These calculated values have been blurred a little, so none is exact

Compound  Space group  System  Theory  Remark  Result
α-GaN  -  nearest-neighbor Si_Ga–V_N pair  approximate hybrid DFT (HSE06)  -  binding energy (positive if they attract) (Si_Ga(+1) + v_N(0) → Si_Ga–v_N(+1)) -0.6 eV
baddeleyite-type HfO2  -  nearest-neighbor Mg_Hf–Si_Hf pair  approximate hybrid DFT (HSE06)  some electrons of Mg_Hf–Si_Hf(-4) may be the host's own; Mg_Hf–Si_Hf(-4) may not be converged; some electrons of Si_Hf(-2) may be the host's own  binding energy (positive if they attract) (Mg_Hf(-2) + Si_Hf(-2) → Mg_Hf–Si_Hf(-4)) -0.12 eV
baddeleyite (ZrO2)  -  nearest-neighbor V_O–V_Zr pair  approximate hybrid DFT (HSE06)  the host may rearrange around v_O–v_Zr(0); the host may rearrange around v_Zr(-2); v_Zr can rearrange into a lower defect  binding energy (positive if they attract) (v_O(+2) + v_Zr(-2) → v_O–v_Zr(0)) 2.6 eV
HfZrO4  Pc, #7  nearest-neighbor Al_Zr–Mg_Hf pair, ordered arrangement of the alloy atoms  approximate hybrid DFT (HSE06)  the host may rearrange around Al_Zr–Mg_Hf(0); Al_Zr–Mg_Hf can rearrange into a lower defect; the host may rearrange around Mg_Hf(0)  binding energy (positive if they attract) (between neutral defects) 2.08 eV
θ-Al2O3  C2/m  Si on Al's site next to Si on Al's site  approximate hybrid DFT (HSE06)  -  binding energy (positive if they attract) (Fermi level at the valence band's top) -0.32 eV
c-Si  -  nearest-neighbor Bi_Si–Ni_i pair  approximate hybrid DFT (HSE06)  -  binding energy (positive if they attract) (Bi_Si(+1) + Ni_i(0) → Bi_Si–Ni_i(+1)) -0.07 eV